| Formula | Symmetry | Case | Method | Antisite pair formation energy (nearby sites) [eV] |
|---|---|---|---|---|
| cubic Ca3 Ga2 O12 Si3 | Ia-3d | (Ga_Si + Si_Ga) defect complex, charge: 0 | ML-r²SCAN | 1.5 |
| orthorhombic Ca1 Ge1 O4 Zn1 | Pnma | (Ca_Zn + Zn_Ca) defect complex, charge: 0 | ML-r²SCAN | 0.8 |